Estimates for ideal, clean interfaces

ML-estimated r2SCAN+rVV10 gives C15 YNi₂ (100)/orthorhombic chromium monoboride (111) a work of separation of 3.84 J/m². ML-estimated r2SCAN+rVV10 predicts that β′-NbRu (101)/cubic SrPd₂ (100) has a work of separation of 2.91 J/m². ML-estimated r2SCAN+rVV10 gives monoclinic hafnium oxide (101̄)/orthorhombic magnesium silicon nitride (100) a work of separation of 2.53 J/m². ML-estimated r2SCAN+rVV10 gives fcc aluminum (110)/fcc cobalt (110) a work of separation of 4.2 J/m². ML-estimated r2SCAN+rVV10 predicts that hexagonal zirconium (0001)/hexagonal strontium (101̄0) has a work of separation of 1.8 J/m². ML-estimated r2SCAN+rVV10 predicts that L10 platinum manganese (110)/tetragonal Ta₂Ni (211) has a work of separation of 4.58 J/m². ML-estimated r2SCAN+rVV10 predicts that orthorhombic scandium digermanide (010)/orthorhombic platinum digermanide (010) has a work of separation of 2.33 J/m². ML-estimated r2SCAN+rVV10 predicts that tetragonal silver gallium selenide (103)/hexagonal Ba₄Ta₂O₉ (0001) has a work of separation of 0.72 J/m². ML-estimated r2SCAN+rVV10 predicts that Mn5Si3-type Y₅Si₃ (101̄0)/tetragonal Ti₄O₅ (100) has a work of separation of 2.38 J/m². ML-estimated r2SCAN+rVV10 gives fcc silver (110)/tetragonal ditantalum silicide (211) a work of separation of 2.59 J/m². ML-estimated r2SCAN+rVV10 predicts that tetragonal TiGa₃ (101)/hexagonal tungsten carbide (112̄0) has a work of separation of 3.72 J/m². ML-estimated r2SCAN+rVV10 predicts that fcc copper (110)/cubic SrTl (100) has a work of separation of 2.13 J/m².